These notes report only estimates from a machine-learned model of what the named methods would give, not calculations or measurements. Some random noise has been added.

Density functional theory with ML-estimated HSE06 puts the pair stabilization energy (energy saved by combining two neutral defects into a neutral complex) for the nearest-neighbour pair of Sr on the Mg sublattice and Ba occupying one Mg site in MgO (Fm-3m) at 0.7 eV.
The ML-estimated HSE06 functional places the pair dissociation energy (energy needed to split the neutral pair into isolated neutral defects) for a complex of substitutional N on the S site and one W atom in place of a host Mo atom at nearest-neighbour separation in bulk 2H-MoS2 at 0.6 eV.
Based on ML-estimated HSE06, the defect-pair binding energy for a complex of Br at a site normally held by O and Mo at a site normally held by Sn at nearest-neighbour separation in litharge-type SnO (remark: all defects neutral) is estimated at 0.95 eV.
The defect-pair binding energy for a defect pair in monolayer WS2 with the Mn_W substitutional defect next to a vacancy on the W sublattice (remark: all defects neutral), according to ML-estimated HSE06, is 0.54 eV.
ML-estimated HSE06 | an interstitial Ta atom directly beside Pt occupying one Cd site in CdTe | neutral-pair binding energy | 2.4 eV
Estimated pair stabilization energy (energy saved by combining two neutral defects into a neutral complex) for an extra W atom on the monolayer as a nearest neighbour of Te substituting for S in monolayer MoS2 (ML-estimated HSE06): -1.2 eV.
According to ML-estimated HSE06, the defect-pair binding energy (all species neutral, positive for attraction) for substitutional Fe on the Ga site adjacent to Ta at a site normally held by Ga in zinc-blende GaAs equals 0.7 eV.
Estimated pair stabilization energy (energy saved by combining two neutral defects into a neutral complex) for C with Mn at an interstitial site sitting right next to interstitial Hf (ML-estimated HSE06): 5.9 eV.
For the Cd-on-Ga substitution and one O atom in place of a host Sb atom in adjacent positions in the zinc-blende GaSb lattice, the ML-estimated HSE06 pair dissociation energy (energy needed to split the neutral pair into isolated neutral defects) is 1.4 eV.
Checked the ML-estimated HSE06 binding energy (cost of moving the two defects far apart, all species neutral) for a single Sc interstitial and the Be_B substitutional defect side by side in bulk hexagonal BN and got 5.6 eV.
The ML-estimated HSE06 number for the binding energy (separated minus paired, all defects neutral) of a pair of adjacent defects in InGaAs2 comprising Pt on the Ga sublattice and Ti on the Ga sublattice is 0.9 eV.
